According to ML-HSE06, the point defect W$_{\mathrm{Hf}}$ in Sr$_{7}$Hf(BO$_{3}$)$_{6}$ (space group R$\bar{3}$) (remark: further charges may be stable) has a transition level ε(0/-1) measured from the VBM of 4.4 eV.